Machine-learning estimates, not calculations

estimated r²SCAN+rVV10 gives rhombohedral CuRhO2(10-11) covered by tetragonal CuAl2(101) (remark: this method failed a lab check: work of separation) a work of separation of 3.06 J/m².
estimated r²SCAN+rVV10 gives I41/amd Sn(101) on P63/mmc K3P(10-10) (remark: this method failed a lab check: work of separation) a work of separation of 0.8 J/m².
estimated r²SCAN+rVV10 predicts that cubic LaPt2(111) covered by monoclinic Ta2Se3(10-1) has a work of separation of 1.58 J/m².
estimated r²SCAN+rVV10 predicts that TiO2(101) (P4_2/mnm) covered by hexagonal MgB2(0001) (remark: this method failed a lab check: work of separation) has a work of separation of 2.27 J/m².